Formula	Space group	Method	Result
KYSiS4	P212121	ML-r2SCAN+rVV10 and r2SCAN	strongest infrared line wavenumber 508 1/cm
CuY₂Si	R3m, #160	ML-r2SCAN+rVV10	density ρ 5.0 g/cm3